## orthorhombic HfRh2Sn2 [Pmmn, #59]
ML-r2SCAN meta-GGA results
highest plasma frequency ωp in any direction: 4.72 eV

## orthorhombic Nb2Al2Zn [Immm, #71]
ML-r2SCAN meta-GGA results
highest plasma frequency ωp in any direction: 3.62 eV

## Bi2NiF11 [C2/c]
ML-r2SCAN+U results
highest plasma frequency ωp in any direction: 1.68 eV

## Sr3Ti4Zn4 [Immm]
ML-r2SCAN meta-GGA results
highest plasma frequency ωp in any direction: 2.37 eV

## hexagonal BaAu2Rh3 [P6/mmm, #191]
ML-r2SCAN meta-GGA results
highest plasma frequency ωp in any direction: 4.67 eV

## orthorhombic W4FeB4 [Immm, #71]
ML-r2SCAN meta-GGA results
highest plasma frequency ωp in any direction: 4.08 eV

## triclinic Rh3Mg2Al3 [P-1, #2]
ML-r2SCAN meta-GGA results
highest plasma frequency ωp in any direction: 4.26 eV

## Sc4Rh2CuPd [R-3m]
ML-r2SCAN meta-GGA results
highest plasma frequency ωp in any direction: 5.19 eV

## monoclinic La7RhNi4 [Cm, #8]
ML-r2SCAN meta-GGA results
highest plasma frequency ωp in any direction: 2.75 eV

## hexagonal HfCrAl4 [P-62c, #190]
ML-r2SCAN meta-GGA results
highest plasma frequency ωp in any direction: 2.75 eV

## rhombohedral Ni3S8 [R-3, #148]
ML-r2SCAN meta-GGA results
highest plasma frequency ωp in any direction: 2.66 eV

## Au6In2Ge [R-3m]
ML-r2SCAN meta-GGA results
highest plasma frequency ωp in any direction: 6.42 eV

## monoclinic Hf4InSe5 [C2/m, #12]
ML-r2SCAN meta-GGA results
highest plasma frequency ωp in any direction: 3.57 eV

## Sr3PdPt8 [R-3m]
ML-r2SCAN meta-GGA results
highest plasma frequency ωp in any direction: 3.82 eV

## tetragonal SrIrGa5 [P4/mmm, #123]
ML-r2SCAN meta-GGA results
highest plasma frequency ωp in any direction: 5.31 eV

## tetragonal Ti2HfZn3Si4 [P-4m2, #115]
ML-r2SCAN meta-GGA results
highest plasma frequency ωp in any direction: 3.76 eV

## tetragonal Mg4Sn6Bi4SbAs [P4mm, #99]
ML-r2SCAN+rVV10 results
highest plasma frequency ωp in any direction: 4.25 eV

## Hf4RhCu [Cmce]
ML-r2SCAN meta-GGA results
highest plasma frequency ωp in any direction: 3.63 eV

## trigonal HfNiP2 [P-3m1, #164]
ML-r2SCAN meta-GGA results
highest plasma frequency ωp in any direction: 4.63 eV

## La4Y3Mg4Ru [P-6m2]
ML-r2SCAN meta-GGA results
highest plasma frequency ωp in any direction: 2.37 eV

## hexagonal ZrNb6Al3Zn3 [P-6m2, #187]
ML-r2SCAN meta-GGA results
highest plasma frequency ωp in any direction: 3.40 eV

## tetragonal WPd14 [P4_2/mnm, #136]
ML-r2SCAN meta-GGA results
highest plasma frequency ωp in any direction: 4.05 eV

## orthorhombic YbNiZr [Pnma, #62]
ML-r2SCAN meta-GGA results
highest plasma frequency ωp in any direction: 2.59 eV

## orthorhombic Nb2SnB2 [Pmmn, #59]
ML-r2SCAN meta-GGA results
highest plasma frequency ωp in any direction: 4.72 eV